Surrogate-model predictions

At the ML-predicted r2SCAN+rVV10 level, a film of CsCl(110) (Pm-3m) on Sb$_{2}$Se$_{3}$(100) (Pnma) shows a work per unit area to separate the interface into two free surfaces of 0.23 J/m^2.